Output of a DFT surrogate for possibly hypothetical materials.

We ran ML-DFT (r2SCAN) on Cd$_2$CeLaAs$_2$O$_2$ (space group P4mm) and found that its shear modulus is 35.4 GPa.
We ran ML-DFT (r2SCAN) on Ge14As7Ru3 (space group C2/m) and found that its shear modulus is 58 GPa.
We ran ML-DFT (r2SCAN) on OY$_2$ScNi$_4$ (space group Pmm2) and found that its shear modulus is 40.3 GPa.
We ran ML-DFT (r2SCAN) on Ba5Al20Se21S14 (space group P-3m1) and found that its shear modulus is 17.1 GPa.